Machine-learning estimates, not calculations

compound; theory; remark; work of separation [J/m²]
Cu (110) [Fm-3m] with a VTc (100) [Pm-3m] overlayer; surrogate r2SCAN+rVV10; -; 3.9
Au (111) [Fm-3m] with a TiO (001) [C2/m] overlayer; surrogate r2SCAN+rVV10; -; 2.3
MgPSe3 (0001) [R-3] with a Li2CeP2 (0001) [P-3m1] overlayer; surrogate r2SCAN+rVV10; -; 0.3
V3Ge (100) [Pm-3n] with an In (001) [I4/mmm] overlayer; surrogate r2SCAN+rVV10; -; 2.4
MgMoN2 (10-12) [P63/mmc] with a PaAs (100) [Fm-3m] overlayer; surrogate r2SCAN+rVV10; this method failed a lab check: work of separation; 2.2
MgPd (100) [Pm-3m] with a PtSi (011) [Pnma] overlayer; surrogate r2SCAN+rVV10; -; 3.1
CrB (111) [Cmcm] with a Nb6C5 (021) [C2/m] overlayer; surrogate r2SCAN+rVV10; -; 3.5
Na (110) coating on Ti-terminated 211 MAX-structured Ti2AlN (0001); surrogate r2SCAN+rVV10; this method has passed no lab check, and failed one on pairs that react; 1.6
I4/mmm Bi2O2Te(103) on F-43m SiGe(110); surrogate r2SCAN+rVV10; -; 1.4
Pm-3m YPd3(100) on P63/mmc Zn(0001); surrogate r2SCAN+rVV10; -; 3
P-3m1 HfTe2(0001) on P63/mcm Nb5N6(0001); surrogate r2SCAN+rVV10; -; 1.5
La(111) on BaWO4(001) (scheelite structure); surrogate r2SCAN+rVV10; this method failed a lab check: a work of adhesion's change between two substrates; 0.9